Within ML-r2SCAN+rVV10, monolayer WSi2N4 on a Ca2N electrode is found to have an unrelaxed work of separation W_sep of 0.77 J m-2.
Within ML-r2SCAN+rVV10, Mg/Hg site exchange in ordered Mg0.5Hg0.5Se (space group P-4m2) (charge: 0) is found to have a site-exchange energy for two neighboring atoms of -0.02 eV.
PaCe3K3S8 (space group R-3m) was studied in ML-r2SCAN+rVV10, where its m_h* equals 41 m₀.
Zn2Au4Ti3 (space group C2/m) was studied in ML-DFT (r2SCAN), where its bulk modulus K equals 143 GPa.
Within ML-r2SCAN+rVV10 with HSE06 band edges, P63/mmc AlTi4N3(0001) on F-43m InAs(110) (remark: this method failed a lab check) is found to have an electron barrier height of -0.53 eV.
Within ML-DFT (r2SCAN), a film of crystalline Ta3Zn on a-HfO2 (remark: a learned potential made the glass; this method failed a lab check) is found to have an EWF of 3.75 eV.
Within ML-r2SCAN+rVV10, C15H16N2O5 (space group I-4) is found to have a m_h* of 10.8 m₀.
The (114) surface of Sr21Ag9OsPt2 (space group Pmmm) was studied in ML-r2SCAN+rVV10, where its vacuum work function equals 2.70 eV.
Zr4Zn9Si4Ag3 (space group P-6) was studied in ML-DFT (r2SCAN), where its formation energy per atom equals -0.32 eV/atom.
KrF2(101) covered by V(110) was studied in ML-r2SCAN+rVV10 with HSE06 band edges (remark: this method failed a lab check), where its electron barrier height equals 0.81 eV.
Ga38As26Ge11Se25 glass was studied in ML-DFT (r2SCAN) (remark: a learned potential made the glass), where its low-frequency dielectric constant equals 16.0.
W2Pd8Cr4MgY (space group Pmmn) was studied in ML-DFT (r2SCAN), where its bulk modulus K equals 152 GPa.
Within ML-r2SCAN+rVV10 with HSE06 band edges, Bi2Al4O9(010) covered by Mg(0001), coincidence cell 4 (remark: this method failed a lab check) is found to have an electron barrier height of 0.60 eV.
Pd2Ca2Sb (space group C2/c) was studied in ML-DFT (r2SCAN), where its estimated VBM–CBM gap equals 0.00 eV.
Within ML-hybrid DFT (HSE06), Sr vacancy in SrCa2N2 (space group Ibca) (remark: further charges may be stable) is found to have a (0/−1) level relative to the valence band maximum of 0.60 eV.
Hf2Th9V3SeS6 (space group Immm) was studied in ML-DFT (r2SCAN), where its bulk modulus K equals 103 GPa.
Within ML-r2SCAN+rVV10, Fm-3m ZrC(100) on P21/m TiS3(001) (remark: this method failed a lab check) is found to have a W_sep of 0.70 J m-2.
Within ML-r2SCAN+rVV10 with HSE06 band edges, the ZnO(10-10)/InBr(010) heterojunction, coincidence cell 2 is found to have a valence band discontinuity ΔE_v (positive if higher in the film) of -2.10 eV.
Within ML-r2SCAN+rVV10, TiRe(110) grown on InAs(100), coincidence cell 2 (remark: this method failed a lab check) is found to have a W_sep of 3.04 J m-2.
crystalline Pd3Ir on amorphous HfO2 was studied in ML-DFT (r2SCAN) (remark: a learned potential made the glass; this method failed a lab check), where its EWF equals 5.08 eV.
Ga21Sn9Sc10Te60 glass was studied in ML-r2SCAN+rVV10 (remark: a learned potential made the glass), where its ΔE_f equals -0.35 eV/atom.
amorphous Sn55Zn26W16Fe3 oxide was studied in ML-r2SCAN with HSE06's shift (remark: a learned potential made the glass; this method failed a lab check), where its estimated Tauc band gap equals 3.20 eV.
the FeTaTi3(2 0 -1) surface (space group C2/m) was studied in ML-DFT (r2SCAN), where its surface energy σ equals 2.15 J m-2.
Within ML-r2SCAN+rVV10, the AcPb2RbSe4(0001) surface (space group R-3m) is found to have a VBM depth below vacuum of 2.46 eV.
Ga2InTi6 (space group C2/m) was studied in ML-DFT (r2SCAN), where its formation energy per atom equals -0.31 eV/atom.
Within ML-DFT (r2SCAN), Ce3Ti6Zn5 (space group Immm) is found to have an estimated VBM–CBM gap of 0.00 eV.
Si29Se64Te7 glass was studied in ML-r2SCAN with HSE06's shift (remark: a learned potential made the glass; this method failed a lab check), where its estimated Tauc band gap equals 2.09 eV.
Within ML-DFT (r2SCAN), Pb8Os3Ag6F38 (space group C2/m) is found to have a m_h* of 16.6 m₀.
Within an ML model of a learned potential, 39.9La2O3-60.1SiO2 glass (mol%) is found to have a ρ of 4.87 g cm⁻³.
Within ML-hybrid DFT (HSE06), Zn incorporated on the Ge sublattice in CuLa3GeSe7 (space group P6_3) (remark: further charges may be stable) is found to have a (+1/0) level relative to the valence band maximum of 0.13 eV.
Within ML-hybrid DFT (HSE06), Si15Se64S21 glass (remark: a learned potential made the glass) is found to have an estimated E_g excluding tail states of 2.59 eV.
F incorporated on the Se sublattice in ZrCr2GeSe6 (space group Fdd2) (defect formation energy minimized over growth conditions) was studied in ML-r2SCAN+rVV10 with HSE06 band edges (remark: further charges may be stable), where its formation energy ΔE_f with the Fermi level at the center of the bandgap equals 1.09 eV.